Ga<sub>2</sub>Nb<sub>5</sub>C<sub>3</sub> [R-3m, no. 166] by ML-r2SCAN, quasi-harmonic to first order → r2SCAN-calculated average linear thermal expansivity at T = 300 K 6.7 ×10⁻⁶ K⁻¹
Nb<sub>15</sub>InSiNi<sub>4</sub>Ge [I4/mcm, no. 140] by ML-r2SCAN → bulk resistivity at room temperature 147 μΩ-cm